Q: What does ML-r2SCAN give for an Ac₄La₂Al₂O₁₁(001) slab (#2) (from the bulk band edges)?
A: The valence band maximum below the vacuum level is 2.6 eV.

Task: estimate the ML-r2SCAN result for LaNi₂SnC (#129).
Answer: elastic shear modulus 53 GPa